Calculated results with some random noise added

Calculations on S on O's site next to W on Hf's site in monoclinic HfO2 (P21/c) with approximate DFT-HSE06 (remark: S_O–W_Hf(+8) may not be converged; S_O–W_Hf(+6) may not be converged; the host may rearrange around S_O–W_Hf(+6); the host may rearrange around S_O–W_Hf(+8); a level of S_O–W_Hf may be missing) yield a charge-state transition level (8+/6+) under the CBM of 5.26 eV.